- monoclinic La$_{6}$FeTe$_{5}$ (C2/m): ML-r²SCAN+rVV10 ω$_{p}$ 1.5 eV
- NaNbSe2 (P63/mmc), (10-14) surface, from the bulk band edges: ML-r²SCAN E$_{vac}$ − E$_{VBM}$ 3.8 eV
- ZnAl4S7 (C2): ML-r²SCAN estimated E$_{gap}$ 3.4 eV
- Hg$_{0.5625}$Cd$_{0.3125}$Mg$_{0.125}$Te/Zn$_{0.25}$Cd$_{0.4375}$Mg$_{0.3125}$Te heterojunction (substrate: CdTe(110)): ML-HSE06 + SOC (remark: this method failed a lab check) conduction band offset E$_{c}$(Zn$_{0.25}$Cd$_{0.4375}$Mg$_{0.3125}$Te) − E$_{c}$(Hg$_{0.5625}$Cd$_{0.3125}$Mg$_{0.125}$Te) 0.8 eV
- amorphous Cu60Ta25Zr15 oxide: ML-r²SCAN+rVV10 (remark: a learned potential made the glass) elastic modulus (E) 91 GPa
- Ba2NiUS5 (Cmc21), (100) surface: ML-r²SCAN+rVV10 surface energy per unit area 0.8 J/m²
- RbCaIrH6 (F-43m): ML-r²SCAN+rVV10 formation enthalpy -0.6 eV/atom
- monoclinic Ba$_{5}$BeTa$_{24}$O$_{66}$ (C2): ML-r²SCAN conduction-band effective mass 1.5 m_0
- monolayer arsenene on NiSi2(110): ML-r²SCAN+rVV10 with HSE06 band edges (remark: this method failed a lab check) n-type SBH 0.7 eV
- monoclinic Nd$_{2}$W$_{2}$O$_{9}$ (P2$_{1}$/c): ML-r²SCAN conduction-band effective mass 4 m_0
- amorphous SiO2/HfO2 with an oxide layer of Bi, at 10.9×10¹⁴ cations/cm²: ML-r²SCAN (remark: a learned potential made the glass; this method failed a lab check; the HfO2 is largely crystalline) V$_{th}$ shift -0.72 V
- orthorhombic AgGe$_{2}$SiP$_{4}$ (Fmm2): ML-r²SCAN estimated E$_{gap}$ 0.0 eV